{"compound": "Ti6Ge2C", "space_group": "P4/mmm", "system": "(001) surface", "method": "an ML model of the study of adsorption in HSE06 (starting from r²SCAN's structures)", "adsorption energy E_ads of CH3 calculated with the HSE06 hybrid functional [eV]": -0.17}
{"compound": "HgPo", "space_group": "F-43m", "system": "(100) surface", "method": "ML-r2SCAN", "r2SCAN-calculated adsorption energy E_ads for CO [eV]": -0.14}
{"compound": "TaAl2", "space_group": "I41/amd", "system": "(105) face", "method": "ML-RPBE", "nitrogen adsorption energy calculated with the RPBE functional [eV]": -1.37}
{"compound": "Ca2Fe2Te", "space_group": "P63/mmc", "system": "(0001) surface", "method": "an ML model of the study of adsorption in HSE06 (starting from r²SCAN's structures)", "adsorption energy E_ads of CO calculated with the HSE06 hybrid functional [eV]": -0.98}
{"compound": "Y3TiGa12", "space_group": "P4/mmm", "system": "(102) face", "method": "ML-r2SCAN", "r2SCAN-calculated adsorption energy E_ads for H2O [eV]": -0.85}
{"compound": "CuInUS3", "space_group": "Cmcm", "system": "(131) surface", "method": "an ML model of the study of adsorption in HSE06 (starting from r²SCAN's structures)", "E_ads(O) from HSE06 [eV]": -0.24}
{"compound": "Pd5S4", "space_group": "P21/c", "system": "(10-2) face", "method": "ML-RPBE", "carbon adsorption energy calculated with the RPBE functional [eV]": 3.45}
{"compound": "Ba3Si12Ge8Rh20Au2", "space_group": "P42/nmc", "system": "(201) surface", "method": "an ML model of the study of adsorption in HSE06 (starting from r²SCAN+rVV10's structures)", "E_ads(H) from HSE06 [eV]": -0.58}
{"compound": "MnSnS2", "space_group": "R-3m", "system": "(0001) face", "method": "ML-RPBE", "RPBE-calculated adsorption energy E_ads for OH [eV]": 0.39}
{"compound": "Ni4GeO5", "space_group": "Immm", "system": "(010) face", "method": "an ML model of the study of adsorption in HSE06+D4 (starting from r²SCAN's structures)", "adsorption energy E_ads of OH calculated using HSE06 with the D4 dispersion correction [eV]": 0.57}
{"compound": "ScGaO3", "space_group": "P63cm", "system": "(11-20) face", "method": "ML-RPBE", "RPBE-calculated adsorption energy E_ads for CH3 [eV]": 1.52}
{"compound": "K2SiSe3", "space_group": "P-1", "system": "(101) face", "method": "an ML model of the study of adsorption in HSE06 (starting from r²SCAN's structures)", "E_ads(C) from HSE06 [eV]": 4.80}
{"compound": "Sc2GaRh", "space_group": "Fm-3m", "system": "(211) surface", "method": "ML-r2SCAN", "r2SCAN-calculated adsorption energy E_ads for CH3 [eV]": -0.09}
{"compound": "ZrSi15C16", "space_group": "P3m1", "system": "(10-10) face", "method": "ML-r2SCAN", "r2SCAN-calculated adsorption energy E_ads for N2 [eV]": -0.42}
{"compound": "AgTeSe", "space_group": "R3m", "system": "(11-20) surface", "method": "an ML model of the study of adsorption in HSE06+D4 (starting from r²SCAN's structures)", "HSE06-D4 E_ad of S [eV]": 0.34}
{"compound": "CrAu7Bi", "space_group": "R3m", "system": "(11-20) face", "method": "an ML model of the study of adsorption in HSE06+D4 (starting from r²SCAN's structures)", "HSE06-D4 E_ad of S [eV]": -0.92}
{"compound": "MgPd2CuGa2", "space_group": "P-3m1", "system": "(0001) face", "method": "ML-RPBE", "hydrogen adsorption energy calculated with the RPBE functional [eV]": 0.10}
{"compound": "ZrCoP", "space_group": "Pnma", "system": "(212) face", "method": "ML-r2SCAN", "E_ad of S using r²SCAN [eV]": -2.80}
{"compound": "Co2TaAl", "space_group": "Fm-3m", "system": "(331) face", "method": "an ML model of the study of adsorption in HSE06 (starting from r²SCAN's structures)", "E_ads(H) from HSE06 [eV]": -0.99}
{"compound": "Mg3Zn9Ni4Pd8", "space_group": "Amm2", "system": "(010) face", "method": "an ML model of the study of adsorption in HSE06+D4 (starting from r²SCAN's structures)", "HSE06-D4 E_ad of N [eV]": 0.69}
{"compound": "Er6Au5", "space_group": "Immm", "system": "(001) surface", "method": "ML-RPBE", "chlorine adsorption energy calculated with the RPBE functional [eV]": -2.83}
{"compound": "TiCuAg2", "space_group": "P4/nmm", "system": "(001) surface", "method": "ML-RPBE", "RPBE-calculated adsorption energy E_ads for HCOO [eV]": -0.62}
{"compound": "Sc4As3Te", "space_group": "Cmmm", "system": "(201) face", "method": "ML-RPBE", "carbon adsorption energy calculated with the RPBE functional [eV]": 3.72}
{"compound": "GaNi2", "space_group": "Immm", "system": "(110) face", "method": "an ML model of the study of adsorption in HSE06 (starting from r²SCAN's structures)", "E_ads(H) from HSE06 [eV]": -0.66}
{"compound": "TiGa3", "space_group": "R3m", "system": "(01-11) face", "method": "ML-RPBE", "oxygen adsorption energy calculated with the RPBE functional [eV]": -1.00}
{"compound": "URh6Cd", "space_group": "P4/mmm", "system": "(102) face", "method": "ML-RPBE", "RPBE-calculated adsorption energy E_ads for OH [eV]": -0.50}
{"compound": "Li2MgGeS4", "space_group": "I-4", "system": "(110) face", "method": "an ML model of the study of adsorption in HSE06 (starting from r²SCAN's structures)", "adsorption energy E_ads of CO calculated with the HSE06 hybrid functional [eV]": -0.46}
{"compound": "CaScBi", "space_group": "I4/mmm", "system": "(001) face", "method": "ML-RPBE", "oxygen adsorption energy calculated with the RPBE functional [eV]": -1.02}
{"compound": "Ti5CoSn3", "space_group": "P63/mcm", "system": "(11-22) face", "method": "an ML model of the study of adsorption in HSE06 (starting from r²SCAN's structures)", "adsorption energy E_ads of OH calculated with the HSE06 hybrid functional [eV]": -2.14}
{"compound": "YBe9Sn2", "space_group": "P4/mbm", "system": "(100) face", "method": "ML-RPBE", "hydrogen adsorption energy calculated with the RPBE functional [eV]": -0.71}
{"compound": "Be2Si2AsSb3", "space_group": "C2", "system": "(30-1) face", "method": "ML-r2SCAN", "E_ad of Cl using r²SCAN [eV]": -1.39}
{"compound": "K5Sn2", "space_group": "R-3m", "system": "(0001) face", "method": "ML-RPBE", "oxygen adsorption energy calculated with the RPBE functional [eV]": -0.23}